crystal, method, ideal work of separation (unrelaxed) [J/m2]
single-layer ZrS3 supported on Mg (0001), ML-r2SCAN+rVV10, 2.63
single-layer PdS2 supported on Ta (111), ML-r2SCAN+rVV10, 7.24
single-layer GaTe supported on Ni (111), ML-r2SCAN+rVV10, 1.14
single-layer WSSe (Se side down) supported on graphite, ML-r2SCAN+rVV10, 0.33
single-layer phosphorene supported on RuO2 (110), ML-r2SCAN+rVV10, 2.14
monolayer BiOCl on Y(0001), ML-r2SCAN+rVV10, 4.95
monolayer PdSe2 on Co(10-10), ML-r2SCAN+rVV10, 3.57
single-layer PdS2 supported on Mo (111), ML-r2SCAN+rVV10, 5.35
single-layer SnSe supported on ZrTe2, ML-r2SCAN+rVV10, 0.34
monolayer ZrSe2 on Tl(10-10), ML-r2SCAN+rVV10, 0.54
single-layer GaSe supported on Os (10-10), ML-r2SCAN+rVV10, 1.21
single-layer ZrNCl supported on graphite, ML-r2SCAN+rVV10, 0.29
single-layer BiOI supported on Ti (10-11), ML-r2SCAN+rVV10, 1.37
single-layer WSe2 supported on W (110), ML-r2SCAN+rVV10, 1.26
single-layer ZrSe2 supported on Cu (110), ML-r2SCAN+rVV10, 1.13
monolayer MoTe2 on graphite, ML-r2SCAN+rVV10, 0.33
monolayer antimonene on Ga(010), ML-r2SCAN+rVV10, 0.97
single-layer MoTe2 supported on CuZn (110), ML-r2SCAN+rVV10, 0.70
single-layer InSe supported on NbN (100), ML-r2SCAN+rVV10, 1.52
single-layer PtSe2 supported on CoSi2 (110), ML-r2SCAN+rVV10, 1.03
single-layer MoSi2N4 supported on TiC (100), ML-r2SCAN+rVV10, 0.39
single-layer α-In2Se3 (tetrahedral In down) supported on Nb (110), ML-r2SCAN+rVV10, 5.50
single-layer ZrS3 supported on Ni (111), ML-r2SCAN+rVV10, 2.45
single-layer BiOCl supported on TiN (110), ML-r2SCAN+rVV10, 1.48